# A fitted model's guesses for real and hypothetical materials

We ran ML-r²SCAN+rVV10 on Re(0001)/Y2Si2O7(111) (remark: this method failed a lab check) and found that its ideal work of separation is 1.22 J/m2.
When amorphous Ti0.48Sc0.29Ta0.23O1.97 is calculated with an ML model of a learned potential, the volumetric mass density is 5.05 g/cm^3.
We ran ML-r²SCAN+rVV10 on amorphous Ge70Sb9Se21 (remark: a learned potential made the glass) and found that its Young's modulus is 56 GPa.
We ran ML-r²SCAN+U+rVV10 on Co2BaCsF8 (space group P-1) and found that its mh* is 18.6 m_e.
We ran ML-r²SCAN+rVV10 on rock-salt MgO(100)/cubic HfPdSn(110) (remark: this method failed a lab check) and found that its ideal work of separation is 1.00 J/m2.
When fcc Pt(110)/monoclinic SrBi2O4(100) is calculated with ML-r²SCAN+rVV10 with HSE06 band edges (remark: this method failed a lab check), the Schottky barrier height for electrons is 1.37 eV.
We ran ML-hybrid DFT (HSE06) on Ca3Ga3Mo3Rh5O24 (space group Pnma) and found that its predicted band gap is 2.45 eV.
When amorphous S0.56Sb0.16Ge0.15As0.13 is calculated with an ML model of a learned potential, the volumetric mass density is 3.41 g/cm^3.